Estimates for ideal, clean interfaces

estimated r2SCAN+rVV10 run on CaMoO4(001) grown on c-BN(100) finished: work of separation per unit area = 2.76 J/m²
estimated r2SCAN+rVV10 run on Dy(10-10) grown on RbN3(112) (remark: this method failed a lab check: work of separation) finished: work of separation per unit area = 1.34 J/m²
estimated r2SCAN+rVV10 run on P63/mmc Ru(0001) on P6222 NbSi2(10-11) finished: work of separation per unit area = 4.64 J/m²
estimated r2SCAN+rVV10 run on SnSe2(0001) grown on YOF(01-12) finished: work of separation per unit area = 0.43 J/m²
estimated r2SCAN+rVV10 run on Ta(110)–ReB2(11−20) (rhenium diboride structure) interface (remark: this method has passed no lab check, and failed one on pairs that react) finished: interface separation energy = 5.77 J/m²
estimated r2SCAN+rVV10 run on Pm-3m SrHg(111) on Fd-3m HfMo2(111) finished: work of separation per unit area = 3.04 J/m²
estimated r2SCAN+rVV10 run on Fm-3m BaSe(100) on Pnma Ca3AsN(100) finished: work of separation per unit area = 0.5 J/m²
estimated r2SCAN+rVV10 run on Cs2TeBr6(111) grown on Li2S(111) finished: work of separation per unit area = 0.25 J/m²
estimated r2SCAN+rVV10 run on Cr(110)–MgCO3(10−14) (calcite structure) interface (remark: this method failed a lab check: a work of adhesion's change between two substrates) finished: interface separation energy = 0.71 J/m²
estimated r2SCAN+rVV10 run on PrHg(110) grown on TiW(110) [bcc (110)] finished: work of separation per unit area = 2.58 J/m²
estimated r2SCAN+rVV10 run on ThNi2(10-10) grown on PtSn(10-10) finished: work of separation per unit area = 3.01 J/m²
estimated r2SCAN+rVV10 run on P4/mmm NbIr(101) on Pnma TiSi(110) finished: work of separation per unit area = 4.01 J/m²
estimated r2SCAN+rVV10 run on LiCl(100) grown on K3AuO(100) finished: work of separation per unit area = 0.25 J/m²
estimated r2SCAN+rVV10 run on Ir4Si5(001) grown on TaNi3(010) finished: work of separation per unit area = 4.92 J/m²
estimated r2SCAN+rVV10 run on Li(110) grown on BeO2H2(001) (remark: this method failed a lab check: work of separation) finished: work of separation per unit area = 0.58 J/m²
estimated r2SCAN+rVV10 run on Pt2Ge(10-10) grown on MgTe(10-10) (remark: this method failed a lab check: work of separation) finished: work of separation per unit area = 1.16 J/m²
estimated r2SCAN+rVV10 run on MgAl2O4(110) grown on LaLuO3(100) finished: work of separation per unit area = 2.72 J/m²
estimated r2SCAN+rVV10 run on PtS(110) grown on CaI2(0001) finished: work of separation per unit area = 0.27 J/m²
estimated r2SCAN+rVV10 run on Ba2ZnBi2(010) grown on RbI(100) finished: work of separation per unit area = 0.46 J/m²
estimated r2SCAN+rVV10 run on ScPd3(100) grown on FeSi(100) (remark: this method failed a lab check: work of separation) finished: work of separation per unit area = 3.57 J/m²
estimated r2SCAN+rVV10 run on Ir(111) on Mg-ended MgB2(0001) (aluminium diboride structure) (remark: this method has passed no lab check, and failed one on pairs that react) finished: interface separation energy = 3.88 J/m²
estimated r2SCAN+rVV10 run on TiGa3(001) grown on RbPrSe2(0001) (remark: this method failed a lab check: work of separation) finished: work of separation per unit area = 0.37 J/m²
estimated r2SCAN+rVV10 run on P42/mnm CrO2(100) on P-1 Mg2V2O7(001) (remark: this method failed a lab check: work of separation) finished: work of separation per unit area = 1.17 J/m²
estimated r2SCAN+rVV10 run on CuAu(101) on NbSi2(11−21) (C40 structure) (remark: this method has passed no lab check, and failed one on pairs that react) finished: interface separation energy = 2.82 J/m²
estimated r2SCAN+rVV10 run on TlBiS2(0001) grown on MoO3(100) finished: work of separation per unit area = 0.38 J/m²
estimated r2SCAN+rVV10 run on hexagonal C(0001) grown on Au(100) finished: work of separation per unit area = 0.48 J/m²
estimated r2SCAN+rVV10 run on MoP(0001) grown on MgTiO3(0001) (remark: this method failed a lab check: work of separation) finished: work of separation per unit area = 1.54 J/m²
estimated r2SCAN+rVV10 run on Ni(111)–Ta2B(101) (CuAl2 structure) interface (remark: this method has passed no lab check, and failed one on pairs that react) finished: interface separation energy = 4.61 J/m²
estimated r2SCAN+rVV10 run on β-W(110) grown on hexagonal CdS(11-20) (remark: this method failed a lab check: work of separation) finished: work of separation per unit area = 2.33 J/m²
estimated r2SCAN+rVV10 run on Zn(0001) grown on Mo2C(010) finished: work of separation per unit area = 3.14 J/m²
estimated r2SCAN+rVV10 run on WTe2(001) grown on V(111) finished: work of separation per unit area = 2.12 J/m²
estimated r2SCAN+rVV10 run on Fm-3m ThP(100) on P63/mmc AuSn(10-10) finished: work of separation per unit area = 1.39 J/m²